Task: estimate the ML-DFT (r2SCAN) result for the (1 0 1) surface plane of zinc platinum selenide (ZnPtSe2) [P42/mmc, no. 131].
Answer: ionization potential 5.44 eV

Q: What does ML-r²SCAN+rVV10 give for the (1 0 1) surface plane of strontium rhodium selenide (SrRh2Se4) [P21/m, no. 11]?
A: The ionization potential is 4.71 eV.

Task: estimate the ML-DFT (r2SCAN) result for the (0 1 0) surface plane of sodium indium tin oxide (NaInSnO4) [P21/c, no. 14].
Answer: ionization potential 6.10 eV

Task: estimate the ML-DFT (r2SCAN) result for the (1 1 0) surface plane of thallium zirconium oxide (Tl2ZrO3) [Cmcm, no. 63].
Answer: ionization potential 5.18 eV

Task: estimate the ML-DFT (r2SCAN) result for the (11-20) surface of Na4Li3Tl2Ga3F18 [R-3m].
Answer: ionization potential 7.36 eV

Q: What does ML-r²SCAN+rVV10 give for the C16H16(0 0 1) surface [P-4n2, no. 118]?
A: The ionization potential is 5.24 eV.

Q: What does ML-DFT (r2SCAN) give for the (2 2 1) surface plane of mercury calcium lutetium oxide (HgCa3Lu8O16) [Pn-3m, no. 224]?
A: The ionization potential is 4.37 eV.

Task: estimate the ML-r²SCAN+rVV10 result for the C10H8N2O7P2Sn3(1 -1 0) surface [P-1, no. 2].
Answer: ionization potential 5.51 eV

Task: estimate the ML-r²SCAN+rVV10 result for the BeC4H2O4·2H2O(1 0 0) surface [P21/c, no. 14].
Answer: ionization potential 6.52 eV

Task: estimate the ML-r²SCAN+U+rVV10 result for the Mo3O12Sb2(0001) surface [R32, no. 155].
Answer: ionization potential 7.51 eV

Q: What does ML-DFT (r2SCAN) give for the Cd3O12Se4SrU4(1 1 2) surface [P42/mmc, no. 131]?
A: The ionization potential is 5.16 eV.

Task: estimate the ML-DFT (r2SCAN) result for the (01-18) surface of CsNb3O6 [R-3].
Answer: ionization potential 3.13 eV

Q: What does ML-DFT (r2SCAN) give for the CsNpO6Sb(1 0 0) surface [Imma, no. 74]?
A: The ionization potential is 4.97 eV.

Q: What does ML-r²SCAN+U+rVV10 give for the (0001) surface plane of potassium nickel scandium chloride (KNiScCl6) [P312, no. 149]?
A: The ionization potential is 6.17 eV.

Task: estimate the ML-r²SCAN+rVV10 result for the AlGeSe3(0001) surface [R-3, no. 148].
Answer: ionization potential 6.16 eV

Task: estimate the ML-DFT (r2SCAN) result for the (1 0 0) surface plane of AgVO3 (silver metavanadate) [C2/c, no. 15].
Answer: ionization potential 6.50 eV